Hg2Ge2AsP3 in C2, O on P's site, in the growth that favours it most | ML-r2SCAN with HSE06 band edges (remark: further charges may be stable) | formation energy with Fermi level at valence band top (charge +1): 1.45 eV
cadmium tin phosphide in I-42d, no. 122, Tb atom occupying a Cd lattice site | ML-r2SCAN+rVV10 with HSE06 band edges (remark: further charges may be stable; 4f levels left out) | transition level below conduction band (+1/0): 0.02 eV
intermetallic YAu<sub>2</sub>Zn<sub>4</sub> in P4<sub>2</sub>/mnm, no. 136 | ML-r2SCAN meta-GGA | estimated band gap with spin-orbit coupling: 0.00 eV
intermetallic Y<sub>3</sub>Fe<sub>7</sub>Ti<sub>2</sub> in Fmm2, no. 42 | ML-r2SCAN meta-GGA (remark: probably metallic, and in good metals electrons carry most of the heat) | minimum lattice thermal conductivity: 0.90 W/(m K)